formula	space group	method	effective hole mass parallel to the ab plane [m_e]
Mg2PdH4	I4/mmm	ML-r2SCAN	0.61
Fr2SrMg3ZrF14	R-3m	ML-r2SCAN	13.6
LaBaTcO6	P312	ML-r2SCAN+U	4.2
ordered K0.5Li0.5SH	I4/m	ML-r2SCAN	2.16
CaAcTi4Ni3IO13	R32	ML-r2SCAN	2.46
CaOsH6	R-3m	ML-r2SCAN	1.79
HfCaTeO6	P4_2nm	ML-r2SCAN+U	2.12
CsFeMnH6	P312	ML-r2SCAN	6.6
Ra3YScS6	R-3c	ML-r2SCAN+rVV10	2.50
K2NaRhCl6	P-3m1	ML-r2SCAN+rVV10	4.5
Sc2FeO(LaO3)2	R32	ML-r2SCAN	20.9
BaInClO6	P312	ML-r2SCAN	7.0